an ML model of a dielectric-dependent hybrid + spin-orbit coupling predicts that the β-(AlxIn1−x)2O3 (x = 0.75)–β-Ga2O3 heterointerface, coherently strained to (010)-oriented β-In0.25Ga1.75O3 (remark: this method failed a lab check) has a barrier height for electrons going from β-Al1.5In0.5O3 to β-Ga2O3 of -0.85 eV.
an ML model of a dielectric-dependent hybrid + spin-orbit coupling gives the SrSnO3–KTaO3 heterointerface, coherently strained to (001)-oriented BaHf0.25Ti0.75O3 (remark: this method failed a lab check) a barrier height for electrons going from SrSnO3 to KTaO3 of -0.14 eV.
an ML model of a dielectric-dependent hybrid + spin-orbit coupling gives the AgNbO3–LaScO3 heterointerface, coherently strained to (001)-oriented SrTiO3 (remark: this method failed a lab check) a barrier height for electrons going from AgNbO3 to LaScO3 of 3.20 eV.
an ML model of a dielectric-dependent hybrid + spin-orbit coupling predicts that the β-(AlxGa1−x)2O3 (x = 0.125)–β-Al1.25In0.25Ga0.5O3 heterointerface, coherently strained to (−201)-oriented β-AlGaO3 (remark: this method failed a lab check) has a barrier height for electrons going from β-Al0.25Ga1.75O3 to β-Al1.25In0.25Ga0.5O3 of 0.57 eV.
an ML model of a dielectric-dependent hybrid + spin-orbit coupling predicts that the β-AlInxGa1−xO3 (x = 0.25)–β-(AlxIn1−x)2O3 (x = 0.75) heterointerface, coherently strained to (010)-oriented β-Al0.5In0.5GaO3 (remark: this method failed a lab check) has a barrier height for electrons going from β-AlIn0.25Ga0.75O3 to β-Al1.5In0.5O3 of 0.23 eV.
an ML model of a dielectric-dependent hybrid + spin-orbit coupling predicts that AgTa0.75Nb0.25O3/KTaO3 on SrTiO3(001) (remark: this method failed a lab check) has a barrier height for electrons going from AgTa0.75Nb0.25O3 to KTaO3 of 0.10 eV.
an ML model of a dielectric-dependent hybrid + spin-orbit coupling predicts that β-Al1.5Ga0.5O3/β-Al0.25In0.25Ga1.5O3 on β-Al0.75Ga1.25O3(001) (remark: this method failed a lab check) has a barrier height for electrons going from β-Al1.5Ga0.5O3 to β-Al0.25In0.25Ga1.5O3 of -1.38 eV.
an ML model of a dielectric-dependent hybrid + spin-orbit coupling predicts that KTa0.75Nb0.25O3/Ba0.5Sr0.5TiO3 on KTa0.5Nb0.5O3(001) (remark: this method failed a lab check) has a barrier height for electrons going from KTa0.75Nb0.25O3 to Ba0.5Sr0.5TiO3 of 0.12 eV.
an ML model of a dielectric-dependent hybrid + spin-orbit coupling gives β-Ga2O3/β-Al1.5In0.5O3 on β-Al1.25Ga0.75O3(001) (remark: this method failed a lab check) a barrier height for electrons going from β-Ga2O3 to β-Al1.5In0.5O3 of 0.75 eV.
an ML model of a dielectric-dependent hybrid + spin-orbit coupling predicts that SrZr0.5Ti0.5O3/CaHfO3 on SrTiO3(001) (remark: this method failed a lab check) has a barrier height for electrons going from SrZr0.5Ti0.5O3 to CaHfO3 of 1.91 eV.
an ML model of a dielectric-dependent hybrid + spin-orbit coupling gives the NaTaxSb1−xO3 (x = 0.5)–BaxPb1−xTiO3 (x = 0.5) heterointerface, coherently strained to (001)-oriented CaZr0.5Ge0.5O3 (remark: this method failed a lab check) a barrier height for electrons going from NaTa0.5Sb0.5O3 to Ba0.5Pb0.5TiO3 of -1.22 eV.
an ML model of a dielectric-dependent hybrid + spin-orbit coupling gives the β-(InxGa1−x)2O3 (x = 0.125)–β-(AlxGa1−x)2O3 (x = 0.75) heterointerface, coherently strained to (001)-oriented β-Ga2O3 (remark: this method failed a lab check) a barrier height for electrons going from β-In0.25Ga1.75O3 to β-Al1.5Ga0.5O3 of 1.42 eV.